These calculated values have been blurred a little, so none is exact.

For Si on As's site next to a vacancy of Ga in zinc-blende GaAs (F-43m) (remark: Si_As–v_Ga(0) can rearrange into a lower defect; Si_As–v_Ga can rearrange into a lower defect), we find the approximate DFT-r2SCAN metastable trap level E_t − E_v (0/1-) to be about -0.1 eV.
The metastable trap level E_t − E_v (1+/0) for C on O's site next to Zr on Hf's site in monoclinic HfO2 (P21/c), according to approximate DFT-HSE06, is about 3.05 eV.
Evaluating the metastable trap level E_t − E_v (3+/2+) for C on O's site next to interstitial H in monoclinic HfO2 (P21/c) with approximate DFT-HSE06 gives 2.92 eV.
The approximate DFT-r2SCAN result for the metastable trap level E_t − E_v (2+/1+) of a vacancy of O next to interstitial H in α-Al2O3 (R-3c) (remark: the atom fills the vacancy) is -0.7 eV.
For the F-F pair (FO–FO) in quartz-type GeO₂, the metastable trap level E_t − E_v (2+/1+) at the approximate DFT-HSE06 level of theory is about 4.26 eV.
For the S-O pair (SC–OC) in 4H-SiC (remark: O_C–S_C(+4) may not be converged), the metastable trap level E_t − E_v (4+/3+) at the approximate DFT-r2SCAN level of theory is about 0.36 eV.
In approximate DFT-r2SCAN, the metastable trap level E_t − E_v (1+/0) associated with the Te-Si pair (TeP–SiGa) in zinc-blende GaP is 1.41 eV.
